Estimates for ideal, clean interfaces

surrogate r²SCAN+rVV10 gives Heusler Co₂FeSi(111) covered by bcc niobium(100) a work of separation of 4.98 J/m2.
surrogate r²SCAN+rVV10 gives P63/mmc Co(10-10) on Pm-3m RuAl(110) a work of separation of 4.2 J/m2.
surrogate r²SCAN+rVV10 predicts that Fm-3m Fe3Si(100) on Fd-3m Si(111) (remark: this method failed a lab check: work of separation) has a work of separation of 3.41 J/m2.
surrogate r²SCAN+rVV10 predicts that hexagonal zirconium(10-11) covered by hexagonal hafnium diboride (10-11) has a work of separation of 4.17 J/m2.
surrogate r²SCAN+rVV10 gives cubic Mo₃Ge(100) covered by orthorhombic dimolybdenum carbide (111) a work of separation of 4.81 J/m2.
surrogate r²SCAN+rVV10 gives fcc gold(100) covered by cubic scandium trialuminide (100) a work of separation of 3.46 J/m2.
surrogate r²SCAN+rVV10 gives orthorhombic lanthanum indate (001) covered by D03 triiron aluminide (110) (remark: this method failed a lab check: work of separation) a work of separation of 2.7 J/m2.
surrogate r²SCAN+rVV10 gives Pcca BiGaO3(001) on F-43m GaP(110) a work of separation of 1.11 J/m2.
surrogate r²SCAN+rVV10 gives P-3m1 ZrTe2(0001) on Fm-3m Na2O(111) (remark: this method failed a lab check: work of separation) a work of separation of 0.42 J/m2.
surrogate r²SCAN+rVV10 gives orthorhombic Sr₂PdO₃(001) covered by γ′-Cu₃Al(021) (remark: this method failed a lab check: work of separation) a work of separation of 1.55 J/m2.
surrogate r²SCAN+rVV10 predicts that gold(111)/strontium molybdate(IV) (110) (remark: this method has passed no lab check, and failed one on pairs that react) has a work of separation of 1.25 J/m2.
surrogate r²SCAN+rVV10 predicts that rhombohedral gallium fluoride (0001) covered by orthorhombic potassium peroxide (111) has a work of separation of 0.92 J/m2.
surrogate r²SCAN+rVV10 gives NaTl-type LiGa(100) covered by cubic LaPd₃(111) a work of separation of 2.03 J/m2.
surrogate r²SCAN+rVV10 predicts that hexagonal InGaO₃(0001) covered by tetragonal Nb₄O₅(201) (remark: this method failed a lab check: work of separation) has a work of separation of 2.01 J/m2.
surrogate r²SCAN+rVV10 gives cubic TmAu(110) covered by monoclinic zirconium tritelluride (001) a work of separation of 1.54 J/m2.
surrogate r²SCAN+rVV10 gives Pna21 BiInO3(110) on P-1 Nb2Se9(001) a work of separation of 0.59 J/m2.